To the reader: each result here is what a machine-learned model estimates the named functional would give, not a calculation or measurement. Some random noise has been added.

With exchange and correlation described by ML-predicted r2SCAN, the interfacial segregation energy (energy at the preferred interface site, taking the semiconductor interior as zero) for a single N atom replacing Ge at an interface site in the Er3Si5 (AlB2 type with ordered vacancies)/Ge(110) stack (remark: an idealized interface) is -2.7 eV.
For an extra Zr atom between lattice sites at the interface of HfN (rock salt) on Si(111) (remark: an idealized interface), the ML-predicted r2SCAN dopant segregation energy (positive if the dopant prefers the semiconductor interior to every interface site) is about -1.07 eV.
Entry for the Sb-on-Si substitution at the buried interface of Cu3Se2-covered Si(110) (remark: an idealized interface): ML-predicted r2SCAN interface segregation energy (referenced to the dopant inside the semiconductor, negative if the best interface site attracts it) = about -1.0 eV.
In ML-predicted r2SCAN, the segregation energy (final minus initial energy as the dopant leaves the semiconductor interior for the best interface site) associated with an extra Sc atom between lattice sites in the interfacial region of PtGe/Si(001) (remark: an idealized interface) is -2.4 eV.
Property: segregation energy per dopant atom; system: the Mo_i defect at the boundary between Si(110) and a film of Er3Si5 (remark: an idealized interface); ML-predicted r2SCAN value: about -1.4 eV.
In this work, the interface segregation energy for a single Mg atom replacing Si where EuSi2 meets Si(001) (remark: an idealized interface) at the ML-predicted r2SCAN level is -3.3 eV.
Modelling interstitial Ni at the junction of Ca5Ge3 and SiGe(001) (remark: an idealized interface) with ML-predicted r2SCAN, one finds that the segregation energy (energy change on moving the dopant from inside the semiconductor to its most stable interface site) is -0.77 eV.
The best-site segregation energy (interface minus semiconductor interior) for one Au atom in an interstitial position at the buried interface of amorphous Y0.9Hf0.1O1.55-covered SiGe3(001) (remark: an idealized interface; a learned potential made the glass), according to ML-predicted r2SCAN, is about -2.21 eV.
With exchange and correlation described by ML-predicted r2SCAN, the segregation energy for Se at a site normally held by Si at the interface of amorphous Ca0.8Ge0.2O1.2 on SiGe(001) (remark: an idealized interface; a learned potential made the glass) is about -0.78 eV.
